Machine-learning estimates, not calculations

At the surrogate HSE06 level, a nearest-neighbor pair of Se on the O site and a Na atom occupying a Hf site in baddeleyite-type HfO2 shows a binding energy (Fermi level at mid-gap) of 0.77 eV.